Task: estimate the ML-r2SCAN, from the Fermi surface result for SnV3MnTi5 [P4/mmm].
Answer: mean plasma frequency 2.46 eV